Estimated by a model fitted to DFT

Formula	Method	Remark	Work of separation [J m⁻²]
P63/mmc Lu(0001) on Fm-3m Cu(111)	ML-r2SCAN+rVV10	-	3.5
Pm-3m TiRe(110) on Ia-3 Gd2O3(110)	ML-r2SCAN+rVV10	this method failed a lab check: work of separation	2.4
Li(110) on a ζ-Fe2N-type V<sub>2</sub>C(111) substrate	ML-r2SCAN+rVV10	this method has passed no lab check, and failed one on pairs that react	2.2
Fm-3m Rh(111)/I4/mmm Th<sub>2</sub>N<sub>2</sub>Te(101)	ML-r2SCAN+rVV10	this method failed a lab check: work of separation	1.7